* β-(Al0.375Ga0.625)2O3/β-(Al0.75Ga0.25)2O3 heterostructure, coherently strained to (−201)-oriented β-Al0.75In0.25GaO3: an ML model of a dielectric-dependent hybrid with spin–orbit coupling (remark: this method failed a lab check) valence band offset (β-Al0.75Ga1.25O3 relative to β-Al1.5Ga0.5O3) 0.3 eV
* Au6SeS2 [Cmcm, no. 63]: ML-DFT-r2SCAN effective hole mass 0.7 mₑ
* Pd [Fm-3m], dilute Ag solute: ML-DFT-r2SCAN dissolution energy from the elemental solute 0.0 eV
* AlGaAg2Sc4 [R-3m, no. 166]: ML-DFT-r2SCAN plasma frequency ω_p 3.3 eV
* BaBiO(AsO4) [P-1]: ML-DFT-r2SCAN modulus of rigidity 22 GPa
* crystalline MoCaC2 in contact with a-ZrO2, interfacial oxygen 7 nm⁻²: ML-DFT-r2SCAN (remark: a learned potential made the glass) W_sep (unrelaxed) 3.1 J/m^2
* GaZn3Sc4 [R-3m, no. 166]: ML-DFT-PBEsol B_0 84 GPa
* largely disordered Cd3Al in contact with a-ZrO2: ML-DFT-r2SCAN (remark: a learned potential made the glass; this method failed a lab check) effective workfunction Φ_eff 3.7 eV
* Ti5ScN6 [C2/m], neutral N vacancy, N-rich: ML-DFT-r2SCAN E_f 3.4 eV
* amorphous In10Ge7Se83: ML-DFT-r2SCAN (remark: a learned potential made the glass) static relative permittivity ε_r 11
* AlGaAs (Al fraction 0.125)/ZnSSe (Se fraction 0.75) heterostructure, coherently strained to (110)-oriented Ge: ML-HSE06 with spin–orbit coupling (remark: this method failed a lab check) conduction band offset (ZnS0.25Se0.75 relative to Al0.125Ga0.875As) -0.1 eV
* SrAuScO4 [Pna21]: ML-DFT-r2SCAN predicted energy gap 2.1 eV
* AlPSb (Sb fraction 0.0625)/GaAs heterostructure, coherently strained to (001)-oriented GaAs: ML-HSE06 with spin–orbit coupling (remark: this method failed a lab check) valence band offset (AlP0.9375Sb0.0625 relative to GaAs) -0.7 eV
* AuCuPt [R3m, no. 160]: ML-DFT-r2SCAN ΔH_f -0.1 eV per atom
* NiYSi2(010) surface [Cmcm, no. 63]: ML-DFT-r2SCAN work function 4.8 eV
* Co4Cd6Mn3Mg2F36 [P1, no. 1]: ML-r2SCAN+U effective mass of electrons 19 mₑ
* Al0.6875Ga0.3125As0.375P0.625/Hg0.6875Mg0.3125S0.6875Se0.3125 heterostructure, coherently strained to (110)-oriented Ge: ML-HSE06 with spin–orbit coupling (remark: this method failed a lab check) valence band offset (Al0.6875Ga0.3125As0.375P0.625 relative to Hg0.6875Mg0.3125S0.6875Se0.3125) 0.3 eV
* Zn3Ru(101) surface [I4/mmm, no. 139]: ML-DFT-r2SCAN work function 4.3 eV
* TiCr2Cu5O8 [C2/m, no. 12], neutral O-site vacancy, in the oxygen-rich limit: ML-r2SCAN+U E_f 4.3 eV
* largely disordered Ta3Ca in contact with a-ZrO2: ML-DFT-r2SCAN (remark: a learned potential made the glass; this method failed a lab check) effective workfunction Φ_eff 3.5 eV
* single-layer HfS2/Pb(111) interface: ML-r2SCAN+rVV10 with HSE06 band edges (remark: this method failed a lab check) barrier height Φ_Bn 0.3 eV
* N16H30Si2 [P-1]: ML-DFT-HSE06 predicted energy gap 4.8 eV
* La2Cu4Ti3Al [P-4m2]: ML-DFT-r2SCAN plasma frequency ω_p 2.3 eV
* CrCuC [P21/c, no. 14]: ML-DFT-PBEsol B_0 220 GPa
* SrCuAsTe(01-15) surface [R-3m, no. 166]: ML-DFT-r2SCAN ΔE_H* (r2SCAN) -0.1 eV
* Co2K2F7 [Fmmm, no. 69]: ML-r2SCAN+U effective hole mass 9 mₑ
* ZnCd5O6 [P42212, no. 94]: ML-r2SCAN and r2SCAN+rVV10 low-frequency dielectric constant 17
* Nb4Cr2Si2W3O26 [P21/c, no. 14]: ML-r2SCAN+U ΔH_f -2.6 eV per atom
* Ga4Cu3RhEr2 [P-4m2, no. 115]: ML-DFT-r2SCAN B_0 116 GPa
* bilayer NbTe4Br: ML-r2SCAN+rVV10 (remark: this method failed a lab check) work of adhesion (W_ad) 0.29 J/m^2
* amorphous Fe73B20P7: ML-DFT-r2SCAN (remark: a learned potential made the glass; the modulus is about 15% above a fully relaxed glass's) Young's modulus (Y) 175 GPa
* Ni3Sn4(100) grown on tetragonal MoO2(101): ML-r2SCAN+rVV10 (remark: this method failed a lab check) ideal work of separation (W_sep) 2.1 J/m^2